Fm-3m CaO(100)/4H SiC(11-20) interface; ML-r²SCAN+rVV10 (remark: this method failed a lab check); work of separation 1.73 J/m²
Fm-3m TiN(100) on P-4m2 Si3Ge(112) [diamond structure (110)]; ML-r²SCAN+rVV10 (remark: this method failed a lab check); work of separation 1.37 J/m²
P4/mmm FePt(001) on F-43m ZnTe(100); ML-r²SCAN+rVV10 (remark: this method failed a lab check); work of separation 1.97 J/m²
Im-3m Nb(110) on Pnma Ca2Si(001); ML-r²SCAN+rVV10 (remark: this method failed a lab check); work of separation 2.05 J/m²
Im-3m Nb(110)/P4_12_12 Ti5Si4(001) interface; ML-r²SCAN+rVV10 (remark: this method failed a lab check); work of separation 4.06 J/m²
Im-3m W(110) on I-43d Bi4Ge3O12(100); ML-r²SCAN+rVV10 (remark: this method failed a lab check); work of separation 2.59 J/m²
Fm-3m CaO(100)/Immm CsO(011) interface; ML-r²SCAN+rVV10 (remark: this method failed a lab check); work of separation 0.21 J/m²
P-42_1c Pd4S(110)/P31c Si3N4(10-10) interface; ML-r²SCAN+rVV10 (remark: this method failed a lab check); work of separation 2.53 J/m²
P4/mmm CoPt(101)/Pm-3m Ti3AlN(100) interface; ML-r²SCAN+rVV10 (remark: this method failed a lab check); work of separation 4.05 J/m²
I4/mmm MoSi2(001)/Pnma ScAlO3(110) interface; ML-r²SCAN+rVV10 (remark: this method failed a lab check); work of separation 1.70 J/m²
Cmc2_1 HfGeTe4(010)/Pbcn W2C(010) interface; ML-r²SCAN+rVV10 (remark: this method failed a lab check); work of separation 1.69 J/m²
Pm-3m TbZn(110)/Cmcm BaPdS2(110) interface; ML-r²SCAN+rVV10 (remark: this method failed a lab check); work of separation 2.14 J/m²